Output of a DFT surrogate for materials that may not exist (not simulated directly)

potassium hydride KH (No. 194), (0001) face / ML-r²SCAN / ionization potential 3.41 eV